The following values are all machine-learning estimates of the named functional's results, rather than calculations or measurements. Some random noise has been added.

For a system consisting of Ir(001) on bixbyite-type Y2O3(110) with 13.9 atoms/nm² of O trapped beneath the film (remark: this method failed a lab check: a work of adhesion's change between two substrates), the ML-predicted r2SCAN+rVV10 relaxed work of separation (cost per unit area of detaching the film, with the impurity on the more favourable face) is 1.42 J/m².
Method: ML-predicted r2SCAN+rVV10; property: relaxed work of adhesion; structure: a layer of Cu(111) on a substrate of B-ended NbB2(0001) (aluminium diboride structure) with 1.1e15 P atoms per square centimetre sandwiched between them (remark: this method has passed no lab check, and failed one on pairs that react); value: 1.36 J/m².
Within the ML-predicted r2SCAN approximation, the relaxed separation work for Cu(001) on ζ-Fe2N-type V2C(111) with a sheet density of 2.2e14 F atoms per cm² trapped beneath the film (remark: not checked against measurements) takes the value 1.8 J/m2.
For reference, the ML-predicted r2SCAN segregation energy per atom (most stable interface position minus a position inside the semiconductor) for the Ni3Sb/Si(111) heterointerface hosting a single Fe interstitial (remark: an idealized interface) is -1.61 eV.
The value we adopt for the ML-predicted r2SCAN work of separation (relaxed separated slabs minus the joined interface, per unit area, with the impurity on its preferred side) of an overlayer of Pt3Sn(111) on PbO(001) (litharge structure) with an amount of S equivalent to 0.42 ML at the buried interface (remark: not checked against measurements) is 0.1 J/m².
For interstitial H at the buried interface of Hf5Ge3-covered Si(111) (remark: an idealized interface), ML-predicted r2SCAN gives the interface segregation energy (lowest-energy interface site minus semiconductor bulk site) as about -1.6 eV.
Note that the ML-predicted HSE06 neutral-interstitial binding energy for a vacancy decorated with four P on adjacent substitutional sites in germanium after capturing an extra W atom between lattice sites is 3.29 eV.
Method: ML-predicted r2SCAN; property: segregation energy (dopant energy at the best interface site minus that inside the semiconductor); structure: interstitial Au at the interface of SiGe(110) with an overlayer of Lu (remark: an idealized interface); value: -3.5 eV.
With the ML-predicted r2SCAN functional, the best-site segregation energy (interface minus semiconductor interior) for an interface between Ga and Si(111) containing the Nb_i defect (remark: an idealized interface) works out to -2.3 eV.
For reference, the ML-predicted r2SCAN+rVV10 work of separation for a film of Sn(100) on fluorite-type CoSi2(110) with 2.5 Si atoms per square nanometre at the interface (remark: this method has passed no lab check, and failed one on pairs that react) is 1.5 J/m².
The best-site segregation energy (interface minus semiconductor interior) for an extra Zn atom between lattice sites at an interface site in the TiPt3 (relaxed from COD 1539263)/Si(110) stack (remark: an idealized interface), according to ML-predicted r2SCAN, is -2.54 eV.
The ML-predicted r2SCAN data give the solute segregation energy (energy with the dopant at its preferred interface site less that with it in the semiconductor) for interstitial Ru at the interface that Si(001) forms with amorphous Al0.6Ti0.4O1.7 (remark: an idealized interface; a learned potential made the glass) as -0.3 eV.
The entry for Hf-ended aluminium diboride-type HfB2(0001) covered first with 1.14 ML of O and then with Zr(0001) (remark: this method has passed no lab check, and failed one on pairs that react) records the ML-predicted r2SCAN+rVV10 relaxed separation work as about 2.8 J/m².
Applied to Be substituting for Ge paired with an interstitial vanadium atom at nearest-neighbour distance in rutile GeO2, ML-predicted HSE06 gives the association energy (energy released on pairing, with all species neutral) as about 6.9 eV.
Applied to a single Co interstitial at the boundary between Si(111) and a film of Mg2La (remark: an idealized interface), ML-predicted r2SCAN gives the dopant segregation energy (best interface site relative to the semiconductor interior, negative if the interface is preferred) as -2.3 eV.
Property: binding energy (drop in energy from two distant neutral defects to one neutral pair); system: tetragonal SrTiO3 containing an extra Hf atom between lattice sites and Co occupying one Ti site as nearest neighbours; ML-predicted HSE06 value: 6.7 eV.
Turning to the interface between Ir(111) and rock salt-type VN(001) containing B at an areal density of 6.5 nm^-2 (remark: not checked against measurements), the ML-predicted r2SCAN film-substrate work of separation (including relaxation, with the impurity remaining on the surface where it is more stable) amounts to about 2.28 J/m².
For a system consisting of a complex of one vacancy and one Sn and two Al on adjoining lattice sites in germanium, the ML-predicted HSE06 overall cluster binding energy (all species neutral, positive when more stable than the fully separated parts) is 1.5 eV.
